Predictions of a model fitted to DFT for materials that may not exist (not first-principles results)

| Formula | Functional | Remark | Result |
|---|---|---|---|
| CaSnO3/SrSnO3 heterojunction on a (001) LaScO3 substrate | an ML model of a dielectric-dependent hybrid + SOC | this method failed a lab check | barrier height for electrons going from CaSnO3 to SrSnO3 -0.23 eV |
| β-Al0.25In0.5Ga1.25O3/β-Al1.25In0.25Ga0.5O3 heterojunction on a (001) β-Al0.25In0.25Ga1.5O3 substrate | an ML model of a dielectric-dependent hybrid + SOC | this method failed a lab check | barrier height for electrons going from β-Al0.25In0.5Ga1.25O3 to β-Al1.25In0.25Ga0.5O3 0.78 eV |
| CaSnO3/LaAlO3 heterojunction on a (001) SrTiO3 substrate | an ML model of a dielectric-dependent hybrid + SOC | this method failed a lab check | barrier height for electrons going from CaSnO3 to LaAlO3 0.99 eV |
| K0.5Na0.5Ta0.25Nb0.75O3/SrHfO3 on LaScO3(001) | an ML model of a dielectric-dependent hybrid + SOC | this method failed a lab check | barrier height for electrons going from K0.5Na0.5Ta0.25Nb0.75O3 to SrHfO3 2.84 eV |
| YScO3/NaTaxSb1−xO3 (x = 0.25) heterojunction on a (001) KTaO3 substrate | an ML model of a dielectric-dependent hybrid + SOC | this method failed a lab check | barrier height for electrons going from YScO3 to NaTa0.25Sb0.75O3 -3.39 eV |
| β-Al0.5In0.5GaO3/β-Al0.5In0.25Ga1.25O3 on β-Al0.5Ga1.5O3(−201) | an ML model of a dielectric-dependent hybrid + SOC | this method failed a lab check | barrier height for electrons going from β-Al0.5In0.5GaO3 to β-Al0.5In0.25Ga1.25O3 0.21 eV |
| BaTiO3/LaInO3 heterojunction on a (001) SrTiO3 substrate | an ML model of a dielectric-dependent hybrid + SOC | this method failed a lab check | barrier height for electrons going from BaTiO3 to LaInO3 1.67 eV |
| KNbO3/AgNbO3 heterojunction on a (001) CaHfO3 substrate | an ML model of a dielectric-dependent hybrid + SOC | this method failed a lab check | barrier height for electrons going from KNbO3 to AgNbO3 0.00 eV |
| β-(AlxGa1−x)2O3 (x = 0.125)/β-Lu2O3 heterojunction on a (−201) β-In0.25Ga1.75O3 substrate | an ML model of a dielectric-dependent hybrid + SOC | this method failed a lab check | barrier height for electrons going from β-Al0.25Ga1.75O3 to β-Lu2O3 1.79 eV |
| β-AlIn0.5Ga0.5O3/β-Al0.5Ga1.5O3 on β-Al0.25Ga1.75O3(001) | an ML model of a dielectric-dependent hybrid + SOC | this method failed a lab check | barrier height for electrons going from β-AlIn0.5Ga0.5O3 to β-Al0.5Ga1.5O3 0.28 eV |
| BaxPb1−xTiO3 (x = 0.5)/AgNbO3 heterojunction on a (001) La0.5Bi0.5ScO3 substrate | an ML model of a dielectric-dependent hybrid + SOC | this method failed a lab check | barrier height for electrons going from Ba0.5Pb0.5TiO3 to AgNbO3 -0.35 eV |
| SrTi0.75Ge0.25O3/SrHfO3 on KTa0.25Sb0.75O3(001) | an ML model of a dielectric-dependent hybrid + SOC | this method failed a lab check | barrier height for electrons going from SrTi0.75Ge0.25O3 to SrHfO3 2.14 eV |
| LaAlxIn1−xO3 (x = 0.5)/AgNbO3 heterojunction on a (001) KNbO3 substrate | an ML model of a dielectric-dependent hybrid + SOC | this method failed a lab check | barrier height for electrons going from LaAl0.5In0.5O3 to AgNbO3 -3.14 eV |
| β-Al1.5In0.25Ga0.25O3/β-AlInxGa1−xO3 (x = 0.5) heterojunction on a (010) β-Ga2O3 substrate | an ML model of a dielectric-dependent hybrid + SOC | this method failed a lab check | barrier height for electrons going from β-Al1.5In0.25Ga0.25O3 to β-AlIn0.5Ga0.5O3 -0.94 eV |
| SrHfxSn1−xO3 (x = 0.5)/KxNa1−xSbO3 (x = 0.5) heterojunction on a (001) NdGaO3 substrate | an ML model of a dielectric-dependent hybrid + SOC | this method failed a lab check | barrier height for electrons going from SrHf0.5Sn0.5O3 to K0.5Na0.5SbO3 -4.04 eV |
| PbHfO3/Sr0.5Pb0.5ZrO3 on KTaO3(001) | an ML model of a dielectric-dependent hybrid + SOC | this method failed a lab check | barrier height for electrons going from PbHfO3 to Sr0.5Pb0.5ZrO3 1.27 eV |